Properties predicted by machine learning for known or invented materials (not simulated directly).

BiGaLa2O6 (I4/m), N_O
functional: ML-DD-RSH-CAM
remark: further charges may be stable
trap level E_t − E_v (-1/0): 1.10 eV

double perovskite Ca3O6W, (0 1 0) surface plane, from the bulk band edges
functional: ML-HSE06 hybrid DFT
ionisation energy: 7.46 eV

Cr2O8RbSc (C2/m)
functional: ML-r2SCAN meta-GGA
high-frequency dielectric constant: 3.24

CeO8Si3 (P1), pair of Ce_Si and Si_Ce antisite defects, charge: 0
functional: ML-r2SCAN meta-GGA
E_f (close antisite pair): 2.86 eV

C9H12LiNS3 (P-1)
functional: ML-r²SCAN+rVV10
electron effective mass m*: 4.1 m₀

Ca2O6TiZr (P21/c)
functional: ML-r2SCAN meta-GGA
remark: without LO-TO splitting
top zone-centre optical mode: 789 cm^-1

PtSn2 contact on BAs(110)
functional: ML-r²SCAN with HSE06 band edges
remark: this method failed a lab check
E_c − E_F at the interface: 1.50 eV

As3Na3O10Rb2 (Pm)
functional: ML-HSE06 hybrid DFT
high-frequency dielectric constant: 2.38

Ta0.45Ti0.4La0.15Ox glass
functional: ML-r2SCAN meta-GGA
remark: a learned potential made the glass
static relative permittivity ε_r: 23.7

amorphous As14Te86
functional: ML-HSE06 hybrid DFT
remark: a learned potential made the glass
predicted bandgap without tail states: 1.14 eV

Si with an a-B0.9Si0.1O1.13N0.28 overlayer
functional: ML-r²SCAN with hybrid band edges
remark: a learned potential made the glass; this method failed a lab check
electron injection barrier: 3.45 eV

KGaTe2 (I-42d)
functional: ML-r²SCANh
static k value: 10.0

Al6VZn (P4/mmm)
functional: ML-r2SCAN meta-GGA
E_f: -0.12 eV per atom

cubic Ag(110) on a cubic CaS(100) substrate
functional: ML-r²SCAN+rVV10 with HSE06 band edges
remark: this method failed a lab check
E_c − E_F at the interface: 0.97 eV

Ca2Cu2LaNi9Pt4 (P6/mmm)
functional: ML-r2SCAN meta-GGA
predicted E_g: 0.00 eV

TaSe2 contact to monolayer SnS
functional: ML-r²SCAN+rVV10
unrelaxed work of adhesion: 0.38 J/m^2